Learned estimates of DFT results

In0.25Al0.75As0.875P0.125/In0.25Al0.6875Ga0.0625As0.875P0.125 interface, strained to InP (001) | ML-HSE06+SOC (remark: this method failed a lab check) | hole barrier from the first layer into the second layer: 0.0 eV
GaAs0.4375Sb0.5625/Zn0.3125Cd0.6875Se interface, strained to InP (001) | ML-HSE06+SOC (remark: this method failed a lab check) | hole barrier from the first layer into the second layer: 1.3 eV
In0.3125Ga0.6875P/Al0.375Ga0.625As0.875Sb0.125 interface, strained to Ge (110) | ML-HSE06+SOC (remark: this method failed a lab check) | hole barrier from the first layer into the second layer: -0.5 eV
GaAs0.875P0.125/In0.0625Al0.875Ga0.0625As interface, strained to GaAs (001) | ML-HSE06+SOC (remark: this method failed a lab check) | hole barrier from the first layer into the second layer: 0.4 eV